Wherever a method is named below, the value is a machine-learned estimate of what it would give, not a calculation or measurement. Some random noise has been added.

[ML-HSE] The E_bind for neutral pair from neutral constituents (positive = bound) for the phosphorus–bismuth complex (P_O–Bi_Zn) in InGaZnO4 (P2/m, No. 10, atomically ordered alloy) is 1.3 eV.
For Zr on Cu's site next to interstitial vanadium in Cu2O (Pn-3m), the binding energy E_b for neutral pair from neutral constituents (energy cost of separating the pair) at the ML-HSE level of theory is about 1.0 eV.
The ML-HSE pair binding energy for neutral defects (energy cost of separating the pair) for a vacancy of Ge next to Sn on Ge's site in rutile GeO2 (P42/mnm) is -0.1 eV.
Our ML-HSE estimate of the binding energy of the complex (neutral defects, energy released on pairing) for Al on La's site next to interstitial Co in hexagonal La2O3 (P-3m1) is 1.5 eV.
ML-HSE | a vanadium interstitial neighboring P replacing O in wurtzite BeO | complex binding energy for neutral pair from neutral constituents (energy released on pairing) | about 7.1 eV
ML-HSE pair binding energy for neutral pair from neutral constituents (energy released on pairing) for rhenium incorporated on the copper sublattice neighboring zinc incorporated on the copper sublattice in Cu2O (Pn-3m): about 1.5 eV.
For reference, the ML-HSE pairing energy (positive means attraction) for neutral pair from neutral constituents for Be on La's site next to interstitial S in rhombohedral LaAlO3 (R-3c) is 3.3 eV.
Our ML-HSE estimate of the association energy (positive = bound) for neutral pair from neutral constituents for a vacancy of B next to Ga on B's site in h-BN (P63/mmc) is 3.3 eV.
